At the ML model of a dielectric-dependent hybrid + spin-orbit coupling level, the β-(AlxGa1−x)2O3 (x = 0.625)/β-(AlxGa1−x)2O3 (x = 0.75) heterojunction, strained to β-Ga2O3 (−201) (remark: this method failed a lab check) shows an electron barrier from the first layer into the second of 0.18 eV. At the ML-DFT (r2SCAN) level, a-Si–Ca–O (32.7 at.% Si, 1 at.% Ca and 66.3 at.% O) (remark: a learned potential made the glass) shows a static dielectric constant of 4.07. At the ML-DFT (r2SCAN) level, La2MnCo3 (P63/mmc) shows an estimated band gap of 0.00 eV. According to ML-DFT (r2SCAN), the interface between YSe and 4H-SiC(000-1) has an interface energy of 1.45 J/m². According to an ML model of the study of adsorption in HSE06+D4 (starting from r2SCAN's structures), the (01-15) surface of Y3Cu4Sn6Pt2 (R3) has an adsorption energy of H by HSE06+D4 of -0.40 eV. At the ML-DFT (r2SCAN) level, Al1 Ca2 Pd6 (No. 189) shows a bulk modulus of 107 GPa. According to ML-DFT-PBEsol, CoNi2Pt3 (Cmmm) has a phonon-limited resistivity at 300 K of 5.0 μΩ cm. At the ML-DFT (r2SCAN) level, a-Si–La–O–N (31.2 at.% Si, 5.1 at.% La, 51 at.% O and 12.7 at.% N) (remark: a learned potential made the glass) shows an estimated gap with tail states of 3.54 eV. According to ML-r2SCAN+rVV10, monolayer Bi2Se3 on IrO2(110) has a unrelaxed work of separation of 1.09 J/m². At the ML-r2SCAN+rVV10 level, Bi2O2S(021)/Bi2SO6(001) (P2_12_12) (remark: this method failed a lab check) shows a work of separation of 0.60 J/m². According to ML-r2SCAN+rVV10, CdZnTe2(001) [zincblende (100)]/SrRuO3(010) (remark: this method failed a lab check) has a work of separation of 1.22 J/m². At the ML-DFT (r2SCAN) level, amorphous SiO2/HfO2 with an oxide layer of 75% Mo and 25% Ga (remark: a learned potential made the glass; this method failed a lab check; the HfO2 is largely crystalline) shows a threshold shift of -0.110 V. According to ML-r2SCAN+rVV10 with HSE06 band edges, vanadium on the phosphorus site in Ga2 P2 S1 Zn1 (No. 36) (under the most favorable growth conditions for the defect) (remark: further charges may be stable) has a formation energy with Fermi level in mid gap of 2.20 eV. According to ML-DFT (r2SCAN), O12 Si1 Ti3 Zn4 (No. 2) has a mean lattice thermal conductivity with one isotope of each element at 300 K by the Boltzmann equation in r2SCAN of 4.0 W/(m K). According to ML-r2SCAN+rVV10 with HSE06 band edges, PdSe2 monolayer supported on Cd(0001) (remark: this method failed a lab check) has an electron barrier of 0.60 eV. At the ML-r2SCAN+rVV10 level, amorphous Si74Mg26 oxynitride with 73% N (remark: a learned potential made the glass) shows a density of 2.92 g/cm³. According to ML-r2SCAN+rVV10 with HSE06 band edges, a LaSn3(110)/cubic HfO2(110) stack (remark: this method failed a lab check) has an electron barrier of 1.32 eV. At the ML-r2SCAN+rVV10 level, ZnPdF6(01-12)/TlAlF4(001) (remark: this method failed a lab check) shows a work of separation of 0.29 J/m². At the ML-r2SCAN+rVV10 with HSE06 band edges level, In4Sn3O12(01-1) deposited on SrBi2Ta2O9(110) shows a valence offset (film less substrate) of -0.63 eV. At the ML-r2SCAN+rVV10 level, a-Si–P–B–O–N (24.6 at.% Si, 7 at.% P, 5.1 at.% B, 41.1 at.% O and 22.1 at.% N) (remark: a learned potential made the glass) shows a Young's modulus of 106 GPa. According to ML-r2SCAN+U, As1 Ca1 Fe1 H1 O5 (No. 19) (remark: without LO-TO splitting) has a highest zone-center phonon of 3195 cm⁻¹. At the ML-r2SCAN+rVV10 level, a (0001) slab of Ag1 Cs3 K2 Sb2 (No. 166) shows an ionization energy of 2.07 eV. According to ML-DFT (r2SCAN), Hf3 P4 (No. 12) has a bulk modulus of 116 GPa. According to ML-r2SCAN+rVV10, C12H8N4O (No. 43) has an electron effective mass of 5.9 electron masses.